Values estimated by a neural network for materials that may not exist (not simulated directly):

ML-r²SCAN gives hexagonal K₆AlNi₂H₁₃ in P6₃/mmc a phonon contribution to the Helmholtz free energy (T = 1000 K) of -137 meV per atom.
ML-r2SCAN shifted to the HSE06 gap gives rhombohedral Y₃O₃(OH)Se in R-3m a theoretical maximum power conversion efficiency of a 0.5 μm thick solar cell from direct absorption of 0 %.